Output of a DFT surrogate for possibly hypothetical materials (not simulated directly).

Calculations on Ti12Ga3Cu3IrO14 (space group R-3, #148) with ML-r2SCAN meta-GGA yield a cohesive energy E_c of 6.03 eV per atom.

With ML-r2SCAN meta-GGA, we obtain for Na3Be5Al4In3O17 (space group C2) a cohesive energy E_c of 5.49 eV per atom.

Calculations on TaCrIn2Mo2S10 (space group I-4m2, #119) with ML-r2SCAN meta-GGA yield a cohesive energy E_c of 4.44 eV per atom.

Calculations on Np9Pa3S20 (space group P2_1/m, #11) with ML-r2SCAN meta-GGA yield a cohesive energy E_c of 5.75 eV per atom.